Estimated by a model fitted to DFT

ML-r²SCAN+rVV10 predicts that IrO2(100) on top of Mo(111) has a work of separation per unit area of 4.2 J/m².